{"compound": "K1 S3 Zr2", "space_group": "P21/m", "method": "ML-r2SCAN", "energy of formation [eV per atom]": -1.73}
{"compound": "Co1 In1 Ni4 Ti2 Zn2", "space_group": "P-6m2", "method": "ML-r2SCAN", "energy of formation [eV per atom]": -0.27}
{"compound": "GeHgF4", "space_group": "P21/c", "method": "ML-r2SCAN", "energy of formation [eV per atom]": -2.12}
{"compound": "KSr5La3Ag2Se10", "space_group": "R-3m", "method": "ML-r2SCAN", "energy of formation [eV per atom]": -2.01}